Crystal; Space group; System; Theory; Remark; Result
a-P41S33Se26; -; -; ML-r2SCAN meta-GGA; a learned potential made the glass; static dielectric constant 8.1
cubic ZnAl2O4 (zinc aluminate); Fd-3m; (111) slab, from the bulk band edges; ML-r2SCAN meta-GGA; -; ionization potential 4.80 eV
orthorhombic Pd6NiCr2; Fmmm; (101) slab; ML-r2SCAN meta-GGA; -; work function 4.54 eV
trigonal TlSc3B5; P-3m1; -; ML-r2SCAN meta-GGA; -; predicted band gap 0.00 eV
a-HfO2-SiO2-Y2O3 (molar ratio 66.7:24:9.3); -; -; ML-r2SCAN+rVV10; a learned potential made the glass; density 7.22 g/cm³
Au(111) coating on SnO2(101); -; -; ML-r2SCAN+rVV10 with HSE06 band edges; -; electron barrier 0.12 eV
a-In2O3-SnO2-WO3-SiO2 (molar ratio 65.3:14.9:16.5:3.3); -; -; ML-r2SCAN+rVV10; a learned potential made the glass; formation energy -1.87 eV/atom
rhombohedral LiGeCl3; R3c; -; ML-r2SCAN+rVV10; -; hole mass 2.17 m_e
tetragonal NiCaF4; I4/mcm; -; ML-HSE06 hybrid DFT; -; predicted band gap 5.87 eV
Ni3B/6H-SiC(000-1) Schottky contact; -; -; ML-r2SCAN with HSE06 band edges; this method failed a lab check; electron barrier 1.07 eV
triclinic Mg2Sr4AsHS8; P-1; -; ML-r2SCAN meta-GGA; -; bulk modulus 41.7 GPa
Pnnm FeAs2(101) on P63/mmc AlIr4N3(0001); -; -; ML-r2SCAN+rVV10; this method failed a lab check; work of separation 3.75 J/m²
a-Si0.7Ca0.3O1.09N0.4; -; -; ML-r2SCAN meta-GGA; a learned potential made the glass; static dielectric constant 8.2
Tl(0001) coating on LaInO3(001); -; -; ML-r2SCAN+rVV10 with HSE06 band edges; -; electron barrier 1.49 eV
tetragonal LiO3 (lithium ozonide); P42nm; (110) slab, from the bulk band edges; ML-r2SCAN meta-GGA; -; ionization potential 6.27 eV
a-Ti0.7Si0.2Ta0.1O1.65N0.27; -; -; ML-r2SCAN meta-GGA; a learned potential made the glass; formation energy -2.60 eV/atom
tetragonal Ru2ReZn3AlMn; P4mm; (111) slab; ML-r2SCAN meta-GGA; -; surface energy 2.00 J/m2
trigonal BeHg4S5; P3m1; (11-20) slab; ML-r2SCAN+rVV10; -; ionization potential 5.74 eV
ScNbS4; P2/m; -; ML-r2SCAN+rVV10; -; shear modulus 26.1 GPa
BaTiO3/LaGaO3 heterojunction, (001) orientation, at the in-plane lattice constant of Ba0.5Ca0.5TiO3; -; -; an ML model of a dielectric-dependent hybrid+SOC; this method failed a lab check; electron barrier from the first layer into the second 2.15 eV
amorphous CaO-doped ZnO (22 mol% CaO); -; -; ML-r2SCAN+rVV10; a learned potential made the glass; formation energy -1.87 eV/atom
orthorhombic V3YO9; C2221; (011) slab; ML-r2SCAN meta-GGA; -; surface energy 0.54 J/m2
amorphous Si53Al40Y7 oxynitride with 22% N; -; -; an ML model of a learned potential; -; density 2.89 g/cm³
orthorhombic InMnU2; Pmma; -; ML-r2SCAN meta-GGA; -; plasma frequency 2.59 eV